Machine-learning estimates, not calculations

At the surrogate HSE06 level, a F atom occupying an O site next to an extra, interstitial Mn atom in m-HfO2 shows a binding energy (positive if they attract) (between neutral defects) of 1.62 eV.
At the estimated HSE06 level, tungsten in place of one zirconium atom paired with yttrium in place of one zirconium atom in monoclinic ZrO2 (P21/c) shows a fixed-charge binding energy (q = +1) of 0.58 eV.